crystal	space group	system	functional	result
Nd2Si2Au	Cmce	(021) surface	ML-RPBE	N adsorption energy (RPBE) -0.86 eV
(20-21) Ag7 Au11 In2 surface	P-3m1, No. 164	-	ML-RPBE	ΔE_ads(OH) at the RPBE level 0.62 eV
(1 1 1) Ni3 Sc1 surface	Pm-3m, No. 221	-	ML-RPBE	ΔE_ads(OH) at the RPBE level -0.97 eV
(11-20) Au2 Ru7 Si3 surface	P-3m1, No. 164	-	an ML model of the study of adsorption in HSE06+D4 (starting from r2SCAN's structures)	H2O adsorption energy (HSE06+D4) -0.75 eV
(1 0 1) Co1 Ge2 La3 surface	Pnma, No. 62	-	ML-RPBE	H adsorption energy (RPBE) -0.81 eV
(0 0 1) N5 Nb4 surface	I4/m, No. 87	-	an ML model of the study of adsorption in HSE06+D4 (starting from r2SCAN's structures)	ΔE_Cl* (HSE06+D4) -1.64 eV
(1 0 0) O5 Sc2 Zn2 surface	Pnma, No. 62	-	ML-RPBE	H adsorption energy (RPBE) 0.37 eV
(1 0 1) Mo1 O7 Si2 surface	P4bm, No. 100	-	an ML model of the study of adsorption in HSE06+D4 (starting from r2SCAN+rVV10's structures)	ΔE_H* (HSE06+D4) -1.57 eV
TiNb2C2	C2/m	(11-2) surface	ML-DFT-r2SCAN	hydrogen adsorption energy calculated with the r²SCAN functional -1.18 eV
(1 0 0) Ga5 Ge2 In4 Ni1 surface	P-1, No. 2	-	an ML model of the study of adsorption in HSE06+D4 (starting from r2SCAN's structures)	CO adsorption energy (HSE06+D4) -0.57 eV
(11-21) Co1 P1 Ti1 surface	P-62m, No. 189	-	ML-DFT-r2SCAN	oxygen adsorption energy calculated with the r²SCAN functional -2.05 eV
OsRu2	P-3m1	(0001) surface	ML-RPBE	ΔE_ads(OOH) at the RPBE level 3.31 eV